crystal	symmetry	system	theory	ionization energy [eV]
RbAlGeO4(1 0 0)	Pnma, no. 62	-	ML-r2SCAN	5.11
CsNaTe3	Cmc21	(110) surface	ML-r2SCAN	4.10
FeF3(01-12)	R-3c, no. 167	-	ML-r2SCAN	9.36
Ag2NiWS4	P-42m	(100) surface	ML-r2SCAN	4.40
CaYCrMoO6(0 1 0)	Pc, no. 7	-	ML-r2SCAN	4.27
Mn2Hf3S8(0 0 1)	C2/m, no. 12	-	ML-r2SCAN+rVV10	5.66
KLi2CeSb2	P-3m1	(01-12) surface	ML-r2SCAN+rVV10	3.34
Cs2CaNb2O7	C2/m	(001) surface	ML-r2SCAN	3.23
FrAm(SO4)2(0 1 0)	P-1, no. 2	-	ML-r2SCAN	5.17
LiCu(TeO4)F(1 1 0)	P-1, no. 2	-	ML-r2SCAN+U	7.65
BaLaTa2O3N3(1 0 0)	Pmc21, no. 26	-	ML-r2SCAN	3.14
Cd2HgTe3(0 1 0)	P1, no. 1	-	ML-r2SCAN	5.44
MgTiO3	R-3	(10-14) surface	ML-r2SCAN	7.18
SrCu2TiS4(0 0 1)	I222, no. 23	-	ML-r2SCAN+rVV10	5.46
Ca3Lu2Ge3O12 garnet(1 1 0)	-	-	ML-r2SCAN	5.40
Ca2SiO4(0 1 0)	P212121, no. 19	-	ML-r2SCAN	5.35